Neural-network predictions

Q: What does ML-r²SCAN give for a neutral N monovacancy in CN₂₇Sc₂₇ (I4mm) (under nitrogen-rich conditions)?
A: The defect formation enthalpy ΔHf is 0.8 eV.

Q: What does ML-r²SCAN give for a neutral C monovacancy in CGaHf₂ (P6₃/mmc) (under carbon-rich conditions)?
A: The defect formation enthalpy ΔHf is 3.8 eV.

Task: estimate the ML-r²SCAN result for a neutral La vacancy in La3Au4Te4 (P63/mmc) (La-rich).
Answer: defect formation enthalpy ΔHf 4.0 eV

Q: What does ML-r²SCAN give for a neutral F monovacancy in Ba₂CaF₆ (Cmce) (under fluorine-rich conditions)?
A: The defect formation enthalpy ΔHf is 6.6 eV.

Task: estimate the ML-r²SCAN result for a neutral W vacancy in W2PdB2 (P4/mbm) (W-rich).
Answer: defect formation enthalpy ΔHf 1.5 eV

Task: estimate the ML-r2SCAN+rVV10 result for a neutral Se monovacancy in AsSSe (C2/c) (under selenium-rich conditions).
Answer: defect formation enthalpy ΔHf 0.5 eV

Task: estimate the ML-r2SCAN+rVV10 result for a neutral Se monovacancy in GeSe₄Si (P2₁/c) (under selenium-rich conditions).
Answer: defect formation enthalpy ΔHf 1.4 eV

Q: What does ML-r²SCAN give for a neutral Cu monovacancy in Cu₇NiZn₆ (R3̄m) (under copper-rich conditions)?
A: The defect formation enthalpy ΔHf is 0.6 eV.

Q: What does ML-r²SCAN give for a neutral Ga vacancy in Sc6Os7Ga16 (Fm-3m) (Ga-rich)?
A: The defect formation enthalpy ΔHf is 1.0 eV.

Task: estimate the ML-r2SCAN+rVV10 result for a neutral Ca monovacancy in CaSe₂ (C2/c) (under calcium-rich conditions).
Answer: defect formation enthalpy ΔHf 6.3 eV

Task: estimate the ML-r²SCAN result for a neutral Ga monovacancy in Au₃Ga₄La₂Sn (P4̄m2) (under gallium-rich conditions).
Answer: defect formation enthalpy ΔHf 0.8 eV

Task: estimate the ML-r2SCAN+rVV10 result for a neutral Al monovacancy in AlBiSn₂ (Pmn2₁) (under aluminum-rich conditions).
Answer: defect formation enthalpy ΔHf 1.1 eV

Q: What does ML-r²SCAN give for a neutral La monovacancy in FLaN (C2/m) (under lanthanum-rich conditions)?
A: The defect formation enthalpy ΔHf is 6.4 eV.

Q: What does ML-r²SCAN give for a neutral O vacancy in B7Sc8HfO24 (Pm) (O-rich)?
A: The defect formation enthalpy ΔHf is 6.0 eV.

Q: What does ML-r²SCAN give for a neutral Sc monovacancy in RhSc₂Si₃ (P6₃/mmc) (under scandium-rich conditions)?
A: The defect formation enthalpy ΔHf is 3.8 eV.

Q: What does ML-r2SCAN+rVV10 give for a neutral Te monovacancy in MgTe₅Zn₄ (I4̄m2) (under tellurium-rich conditions)?
A: The defect formation enthalpy ΔHf is 3.5 eV.

Task: estimate the ML-r²SCAN result for a neutral P monovacancy in Ni₇P₈Pt (P1̄) (under phosphorus-rich conditions).
Answer: defect formation enthalpy ΔHf 1.6 eV

Task: estimate the ML-r²SCAN result for a neutral O monovacancy in BeGa₂O₄ (P2₁/m) (under oxygen-rich conditions).
Answer: defect formation enthalpy ΔHf 5.1 eV

Q: What does ML-r2SCAN+D4 give for a neutral S vacancy in LiBe2AlS4 (Pmn21) (S-rich)?
A: The defect formation enthalpy ΔHf is 4.5 eV.

Task: estimate the ML-r²SCAN result for a neutral Ca vacancy in Ca2AgIn (Pmma) (Ca-rich).
Answer: defect formation enthalpy ΔHf 1.6 eV

Task: estimate the ML-r²SCAN result for a neutral Mn monovacancy in MnPr₃Si₅ (P6̄2m) (under manganese-rich conditions).
Answer: defect formation enthalpy ΔHf 0.6 eV

Q: What does ML-r²SCAN give for a neutral Ge monovacancy in CaGeO₃ (C2/c) (under germanium-rich conditions)?
A: The defect formation enthalpy ΔHf is 8.1 eV.

Task: estimate the ML-r2SCAN+U result for a neutral O monovacancy in H₃La₂Mn₄NbO₁₂ (I4/m) (under oxygen-rich conditions).
Answer: defect formation enthalpy ΔHf 4.2 eV

Task: estimate the ML-r2SCAN+U result for a neutral S monovacancy in CaS₉V₄ (P2/c) (under sulfur-rich conditions).
Answer: defect formation enthalpy ΔHf 0.8 eV